Estimated by a model fitted to DFT

With ML-HSE06, we obtain for the (Cr_i–F_O) defect complex in polar orthorhombic hafnium oxide (Pca2_1) an Eb ((F_O–Cr_i)⁺³ from F_O⁺¹ + Cr_i⁺², energy cost of separating the pair) of -0.31 eV.

With surrogate HSE06, we obtain for the (Co_i–Mo_In) defect complex in bixbyite indium oxide (Ia-3) an Eb ((Mo_In–Co_i)⁺³ from Mo_In⁺² + Co_i⁺¹, energy cost of separating the pair) of -0.79 eV.

With ML-predicted HSE06, we obtain for the (F_i–Te_C) defect complex in 4H-silicon carbide (P6_3mc) an Eb (EF at the VBM, energy cost of separating the pair) of -0.42 eV.

With surrogate HSE06, we obtain for the (Fe_i–Zr_Si) defect complex in alpha-quartz silica (P3_221) an Eb ((Zr_Si–Fe_i)⁻² from Zr_Si⁻¹ + Fe_i⁻¹, energy cost of separating the pair) of 0.61 eV.

Calculations on the (V_N–N_Al) defect complex in wurtzite aluminum nitride with surrogate HSE06 yield an Eb (neutral pair from neutral constituents, energy cost of separating the pair) of 4.38 eV.

Calculations on the (Zr_Ga–La_Ga) defect complex in beta-gallium oxide with ML-estimated HSE06 yield an Eb ((La_Ga–Zr_Ga)⁺¹ from La_Ga⁰ + Zr_Ga⁺¹, energy cost of separating the pair) of 0.1 eV.

Calculations on the (Na_i–Hf_Si) defect complex in beta-silicon nitride with ML-estimated HSE06 yield an Eb (EF at the CBM, energy cost of separating the pair) of 0.31 eV.

Calculations on the (O_i–C_i) defect complex in α-alumina (R-3c) with ML-HSE06 yield an Eb ((C_i–O_i)⁺¹ from C_i⁺¹ + O_i⁰, energy cost of separating the pair) of 1.47 eV.